tetragonal BaCd3S4 [P4/nmm] / ML-r²SCAN / ε(0) 14.7
rhombohedral Ni7(SiO3)6Cl2 [R-3] / ML-r²SCAN+U and HSE06 / ε(0) 6.23
BaSrMgWO6 [F-43m] / ML-r²SCAN+U and HSE06 / ε(0) 26.0
tetragonal Sr4As2O [I4/mmm] / ML-r²SCAN / ε(0) 31.6
monoclinic Na3BI6 [P2/m] / ML-r²SCAN and r²SCAN+rVV10 / ε(0) 6.6
monoclinic Gd2O2(SO4) [C2/c] / ML-r²SCAN, with HSE06's ε∞ / ε(0) 13.6
orthorhombic SrGdO2Br [Cmcm] / ML-r²SCAN / ε(0) 12.3
Ba2Nb2O7 [C2/m] / ML-r²SCAN / ε(0) 8.5
Na2Mo2O7 [Cmce] / ML-r²SCAN / ε(0) 7.7
cubic BeSe2 [Pa-3] / ML-r²SCAN / ε(0) 16.7
tetragonal MgGe2Se5 [I-42d] / ML-r²SCANh / ε(0) 8.0
cubic KNaCaSn [F-43m] / ML-r²SCAN / ε(0) 22.0
trigonal Tl2CrF6 [P-3m1] / ML-r²SCAN+U and HSE06 / ε(0) 17.5
triclinic La2NiO4 [P-1] / ML-r²SCAN+U and HSE06 / ε(0) 25.0
CsVC2S6 [P2/c] / ML-r²SCAN+rVV10 and PBEsol+U / ε(0) 9.9
Ag2ScBiSe4 [I-4] / ML-r²SCAN and r²SCAN+rVV10 / ε(0) 14.0